Machine-learning estimates, not calculations

InGaZnO4 [P2/m], first-neighbour pair formed by Be substituting for In and substitutional N on the O site, an ordered alloy by surrogate HSE06 -> neutral binding energy 0.58 eV
monoclinic HfO2, Al_Hf-Te_O pair by ML-estimated HSE06 -> fixed-charge binding energy for Al_Hf(-1) + Te_O(+2) → Al_Hf–Te_O(+1) 2.56 eV
wurtzite GaN, first-neighbour pair formed by P at a site normally held by N and a single Cl interstitial by ML-HSE06 -> binding energy (positive if they attract) (P_N(0) + Cl_i(-1) → P_N–Cl_i(-1)) 0.21 eV
monoclinic Ga2O3, Y_Ga-Zn_Ga pair by ML-HSE06 -> pair binding energy at total charge -1 0.07 eV
diamond cubic Si, extra Be atom between lattice sites and O at an interstitial site side by side by surrogate HSE06 -> fixed-charge binding energy for Be_i(+2) + O_i(0) → Be_i–O_i(+2) 0.57 eV
β-Si3N4, Cd substituting for Si as a nearest neighbour of B occupying one Si site by estimated HSE06 -> binding energy (positive if they attract) (Fermi level at the valence band's top) 0.87 eV
zinc-blende AlAs [F-43m], vacancy of As next to interstitial Ni by ML-estimated HSE06 -> energy gain upon v_As(+1) + Ni_i(+2) → v_As–Ni_i(+3) 0.43 eV
zinc-blende CdTe, complex of the Sb-on-Cd substitution and substitutional Ti on the Cd site at nearest-neighbour separation by surrogate HSE06 -> binding energy when E_F lies at mid-gap -0.02 eV
cuprite Cu2O, La on the Cu sublattice in the first coordination shell of the Cu vacancy by surrogate HSE06 -> binding energy (positive if they attract) (Fermi level at the valence band's top) 1.68 eV
2H-WS2 [P63/mmc], nearest-neighbor pair of substitutional magnesium on the tungsten sublattice and lutetium replacing a tungsten atom by ML-HSE06 -> fixed-charge binding energy (q = -1) 0.83 eV
rhombohedral LaAlO3, Si-on-La substitution immediately neighbouring Ca occupying one Al site by ML-estimated HSE06 -> stabilization energy of the pair in Ca_Al(0) + Si_La(+1) → Ca_Al–Si_La(+1) 1.02 eV
wurtzite AlN [P63mc], Sn substituting for Al next to Zr in place of one Al atom by estimated HSE06 -> binding energy, neutral complex from neutral partners 1.44 eV
quartz (SiO2) [P3221], Ag_Si substitution paired with a Sc_Si substitution by estimated HSE06 -> complex binding energy, Ag_Si(0) + Sc_Si(-1) → Ag_Si–Sc_Si(-1) 1.08 eV
4H-SiC, Mg on Si's site next to interstitial F by surrogate HSE06 -> association energy for Mg_Si(-2) + F_i(+1) → Mg_Si–F_i(-1) 2.17 eV
Hf0.5Zr0.5O2 in hafnia's polar orthorhombic form, with Hf and Zr in alternate (001) planes, Mg atom occupying a Hf site next to Ta replacing a Zr atom by ML-estimated HSE06 -> energy lowering upon pairing, Mg_Hf(-2) + Ta_Zr(0) → Mg_Hf–Ta_Zr(-2) 0.12 eV
HfSiO4 [I41/amd], Ga atom occupying a Hf site paired with Mg in place of one Si atom by ML-HSE06 -> binding energy of the 0 complex 1.52 eV
bixbyite In2O3 [Ia-3], nearest-neighbor pair of a Mn_In substitution and beryllium replacing an indium atom by ML-predicted HSE06 -> binding energy (positive if they attract) (Be_In(-1) + Mn_In(0) → Be_In–Mn_In(-1)) 0.09 eV
zinc-blende ZnTe, Hf on Zn's site next to N on Te's site by ML-estimated HSE06 -> complex binding energy, Hf_Zn(0) + N_Te(-1) → Hf_Zn–N_Te(-1) 0.57 eV
α-Al2O3 [R-3c], Zn_Al-Li_i complex by ML-predicted HSE06 -> binding energy with the Fermi level at mid-gap 0.72 eV
A-La2O3, Hf occupying one La site and the Sc-on-La substitution side by side by ML-predicted HSE06 -> complex binding energy for total charge +1 0.28 eV
zircon, ZrSiO4, Ag_Zr-C_O pair by ML-predicted HSE06 -> pair binding energy for a Fermi level at mid-gap 2.57 eV
diamond, Be_C-Te_C complex by ML-estimated HSE06 -> binding energy at E_F = the valence band's top 4.01 eV
m-ZrO2, Sc on Zr's site next to interstitial Cr by ML-HSE06 -> binding energy (attraction positive) for Sc_Zr(-1) + Cr_i(+1) → Sc_Zr–Cr_i(0) 0.49 eV
quartz-type GeO2, chlorine on the oxygen site beside substitutional arsenic on the oxygen sublattice by ML-HSE06 -> binding energy of the neutral pair 2.93 eV